These notes report only estimates from a machine-learned model of what the named methods would give, not calculations or measurements. Some random noise has been added.

[ML-HSE06] The pair dissociation energy (energy needed to split the neutral pair into isolated neutral defects) for a defect pair in ZrSiO4 with an interstitial Pd atom next to an interstitial Sc atom is 1.4 eV.
If ML-HSE06 is used for Pt at an interstitial site and an extra Pd atom between lattice sites on neighbouring sites in InP, the resulting defect binding energy (pair and separate parts all uncharged, positive means bound) is 0.9 eV.
Note that the ML-r2SCAN segregation energy for a single vanadium interstitial at the interface of Sr on Ge(111) (remark: an idealized interface) is -1.8 eV.
The entry for the vacancy-dopant cluster SbCV in Si records the ML-HSE06 overall cluster binding energy (all species neutral, positive when more stable than the fully separated parts) as 2.2 eV.
The predicted minimum segregation energy (interface minus semiconductor interior, at the most favourable site) for Sb occupying one Si site placed at the RhSn-on-Si(111) interface (remark: an idealized interface), using ML-r2SCAN, is about -0.9 eV.
Within the ML-r2SCAN+rVV10 approximation, the work of separation (relaxed separated slabs minus the joined interface, per unit area, with the impurity on its preferred side) for the W(110)/MoN(10-11) (δ-MoN structure) interface with F at 0.67 monolayer coverage (remark: this method has passed no lab check, and failed one on pairs that react) takes the value 1.5 J/m2.
